Estimates for ideal, clean interfaces

When Ca3BiN(100) on top of SrTe(100) is calculated with surrogate r2SCAN+rVV10, the work of separation is 0.89 J/m².

When Pd13Te3(111) on top of PdCu3(111) is calculated with surrogate r2SCAN+rVV10, the work of separation is 2.89 J/m².

When YPt3(111) on top of Bi(01-12) is calculated with surrogate r2SCAN+rVV10, the work of separation is 2.02 J/m².

When TmIn3(111) on top of Ca2Pt3O8(0001) is calculated with surrogate r2SCAN+rVV10 (remark: this method failed a lab check: work of separation), the work of separation is 2.28 J/m².

When ScRh3(111) on top of RbTbSe2(10-14) is calculated with surrogate r2SCAN+rVV10 (remark: this method failed a lab check: work of separation), the work of separation is 1.42 J/m².

We ran surrogate r2SCAN+rVV10 on Pm-3m YbPd(110) on Fm-3m Cu(100) and found that its work of separation is 2.61 J/m².

When V3Sb(110) on top of Sm(0001) is calculated with surrogate r2SCAN+rVV10, the work of separation is 3.34 J/m².

When HoRh(100) on top of YGe3(001) is calculated with surrogate r2SCAN+rVV10, the work of separation is 3.6 J/m².

We ran surrogate r2SCAN+rVV10 on Cd(0001) bonded to GaPO4(01−12) (remark: this method failed a lab check: a work of adhesion's change between two substrates) and found that its work of separation is 0.32 J/m².

When Pm-3m CuAu3(111) on R-3m Sr3V2O8(0001) is calculated with surrogate r2SCAN+rVV10 (remark: this method failed a lab check: work of separation), the work of separation is 0.61 J/m².

When HfO2(010) (Pbca) on top of monoclinic BiVO4(010) is calculated with surrogate r2SCAN+rVV10, the work of separation is 2.42 J/m².

We ran surrogate r2SCAN+rVV10 on Ca(111) on Si-ended RuSi(111) (caesium chloride structure) (remark: this method has passed no lab check, and failed one on pairs that react) and found that its work of separation is 2.79 J/m².

We ran surrogate r2SCAN+rVV10 on NiAl(110) bonded to B-ended ScB2(0001) (remark: this method has passed no lab check, and failed one on pairs that react) and found that its work of separation is 4.06 J/m².

We ran surrogate r2SCAN+rVV10 on Imm2 Cu2SnTe3(010) on P3121 Te(10-10) (remark: this method failed a lab check: work of separation) and found that its work of separation is 0.47 J/m².

When ScNi2(110) on top of LaPb3(100) is calculated with surrogate r2SCAN+rVV10, the work of separation is 2.66 J/m².

When Sn(101) on top of cubic ZnS(111)B is calculated with surrogate r2SCAN+rVV10 (remark: this method failed a lab check: work of separation), the work of separation is 0.84 J/m².

We ran surrogate r2SCAN+rVV10 on tetragonal GeO2(101) on top of MgB4(001) and found that its work of separation is 3.6 J/m².

When Pd3Sn(111) on top of V2AlC(0001) is calculated with surrogate r2SCAN+rVV10, the work of separation is 4.65 J/m².

We ran surrogate r2SCAN+rVV10 on PdHg(110) on top of Y2BiO2(103) and found that its work of separation is 1.22 J/m².

We ran surrogate r2SCAN+rVV10 on Pm-3m PdCu3(111) on Im-3m Cs(110) and found that its work of separation is 1.12 J/m².

We ran surrogate r2SCAN+rVV10 on WSi2(001) on top of CuSbS2(001) (remark: this method failed a lab check: work of separation) and found that its work of separation is 1.36 J/m².

When ZnGeO3(0001) on top of ZnTe(111)B is calculated with surrogate r2SCAN+rVV10, the work of separation is 0.79 J/m².

We ran surrogate r2SCAN+rVV10 on MgNb2O6(100) on top of ferroelectric orthorhombic ZrO2(210) and found that its work of separation is 2.07 J/m².

When Co2FeSi(111) on top of Li(100) is calculated with surrogate r2SCAN+rVV10, the work of separation is 2.72 J/m².

We ran surrogate r2SCAN+rVV10 on P4/mmm FePt(100) on P42/mnm TiO2(100) (remark: this method failed a lab check: work of separation) and found that its work of separation is 1.37 J/m².

When Fm-3m Ag(100) on P63/mmc SrIn2P2(0001) is calculated with surrogate r2SCAN+rVV10 (remark: this method failed a lab check: work of separation), the work of separation is 1.93 J/m².

When Cu3Sn(001) on top of CuAu3(100) is calculated with surrogate r2SCAN+rVV10, the work of separation is 2.55 J/m².

When ThN(100) on top of Ru2Si(001) is calculated with surrogate r2SCAN+rVV10, the work of separation is 2.86 J/m².

We ran surrogate r2SCAN+rVV10 on Pm-3m RuAl(111) on R-3m LiPb(10-11) and found that its work of separation is 2.94 J/m².

We ran surrogate r2SCAN+rVV10 on Fdd2 Ag2O3(010) on P63mc GaN(11-20) and found that its work of separation is 2.73 J/m².

We ran surrogate r2SCAN+rVV10 on F-43m GaSb(110) on P63/mmc WSe2(0001) and found that its work of separation is 0.24 J/m².

We ran surrogate r2SCAN+rVV10 on Fm-3m YP(100) on Pnma GeS(100) (remark: this method failed a lab check: work of separation) and found that its work of separation is 0.56 J/m².